{"formula": "monoclinic MoO2(10-1)/orthorhombic Sr2Sn(100)", "xc": "ML-r2SCAN+rVV10 with HSE06 band edges", "remark": "this method failed a lab check", "electron barrier [eV]": 0.67}